However they are worded, all statements below give machine-learned estimates of the named method's results, not calculations or measurements. Some random noise has been added.

Surrogate HSE06 predicts the total vacancy-dopant binding energy for the dopant-decorated vacancy CSeV in diamond-cubic Ge (Fd-3m) (remark: all defects neutral) to be 2.4 eV.
Surrogate HSE06 interstitial-to-cluster binding energy for a vacancy decorated with four Be on adjacent substitutional sites in α-germanium with one O atom in an interstitial position attached (remark: all defects neutral): 3.9 eV.
Question: For a vacant site bordered by two Te and two Be in substitutional positions in diamond cubic Si, what is the total neutral-cluster binding energy in surrogate HSE06? Answer: 9.23 eV.
Evaluating the binding energy (neutral pair from neutral constituents, positive means attraction) for Ba on Ge's site next to interstitial Al in zinc-blende SiGe (F-43m, an ordered alloy) with surrogate HSE06 gives about 3.09 eV.
For cobalt(0001) on rhombohedral oxyfluoride-type yttrium oxyfluoride (0001) with Cr at 8.1 atoms per nm² between them (remark: not checked against measurements), the interfacial work of separation at the surrogate r2SCAN level of theory is about 1.02 J/m^2.
For a system consisting of Na on Y's site next to interstitial Na in cubic Y2O3 (Ia-3), the surrogate HSE06 binding energy (positive if they attract) (between neutral defects) is 5.5 eV.
The value we adopt for the surrogate r2SCAN+rVV10 interfacial work of separation of lead(001) on ζ-Fe2N-type dimolybdenum carbide (101) with Cl at a coverage of 1.20 ML where the two meet (remark: this method has passed no lab check, and failed one on pairs that react) is 0.58 J/m^2.
Density functional theory with surrogate r2SCAN+rVV10 puts the interfacial work of separation for an interface holding O at 5.0 atoms per nm² between copper(111) and tugarinovite-type molybdenum dioxide (010) (remark: this method has passed no lab check, and failed one on pairs that react) at 1.3 J/m^2.
The surrogate r2SCAN prediction for the relaxed interfacial work of separation of ruthenium(0001) in contact with B-terminated aluminium diboride-type niobium diboride (0001) across an interface containing 3.4 N atoms per square nanometre (remark: not checked against measurements) is 2.7 J/m^2.
